formula; functional; remark; ΦBn [eV]
single-layer PtSe₂/WSi₂(110); ML-r2SCAN+rVV10 with HSE06 band edges; this method failed a lab check; 0.91